Machine-learning estimates, not calculations

{"compound": "Os(0001) on B-ended TaB2(0001) (aluminium diboride structure)", "method": "ML-r2SCAN+rVV10", "remark": "this method has passed no lab check, and failed one on pairs that react", "interfacial work of separation [J m-2]": 4.31}
{"compound": "fcc Cu(111) on top of rhombohedral Sr2NBr(10-14)", "method": "ML-r2SCAN+rVV10", "remark": "this method failed a lab check: work of separation", "interfacial work of separation [J m-2]": 1.08}
{"compound": "I41md NbP(101) on Pnma SrCO3(001)", "method": "ML-r2SCAN+rVV10", "remark": "this method failed a lab check: work of separation", "interfacial work of separation [J m-2]": 0.81}
{"compound": "A15 Nb3Te(100) on top of cubic LuMg(100)", "method": "ML-r2SCAN+rVV10", "interfacial work of separation [J m-2]": 3.22}
{"compound": "P4/mbm Mo3B2(110) on P4/mmm NbRu(101)", "method": "ML-r2SCAN+rVV10", "interfacial work of separation [J m-2]": 5.7}
{"compound": "P3121 Te(10-10) on F-43m ZnS(110)", "method": "ML-r2SCAN+rVV10", "interfacial work of separation [J m-2]": 0.23}
{"compound": "tetragonal NbP(101) on top of β-Co(100)", "method": "ML-r2SCAN+rVV10", "interfacial work of separation [J m-2]": 3.97}
{"compound": "tetragonal Mo5Si3(101) on top of face-centered cubic Pb(111)", "method": "ML-r2SCAN+rVV10", "interfacial work of separation [J m-2]": 2.05}
{"compound": "Sn(100)/YVO4(110) interface", "method": "ML-r2SCAN+rVV10", "remark": "this method failed a lab check: a work of adhesion's change between two substrates", "interfacial work of separation [J m-2]": 0.44}
{"compound": "Pd(001)/NiSi2(110) interface", "method": "ML-r2SCAN+rVV10", "remark": "this method has passed no lab check, and failed one on pairs that react", "interfacial work of separation [J m-2]": 4.12}
{"compound": "hexagonal HfB2(11-20) on top of cubic BaSnO3(100)", "method": "ML-r2SCAN+rVV10", "remark": "this method failed a lab check: work of separation", "interfacial work of separation [J m-2]": 2.78}